Estimates, from a fitted model

# ML-estimated forbidden gap [electron volts]; ML-estimated volume per atom [Å^3]; ML-estimated thermal conductivity [W/(m K)]
Cu0.99Cd0.01Cl2: 2.3, 22.0, 1.95
AgHgPS3: 2.3, 21.7, 0.499
In7Sb3As4: 0.13, 30.6, 7.6
CsZr0.63W1.37O6: 3.5, 16.22, 1.55
C2 Na4Zn(SiSe3)2: 2.9, 24.6, 0.73
GdCl2.99Br0.01: 5.6, 24.2, 1.40
BaLaMg2As3: 0.9, 27.0, 1.70
Gd1.94Sm0.06Te3: 0.71, 31.2, 0.88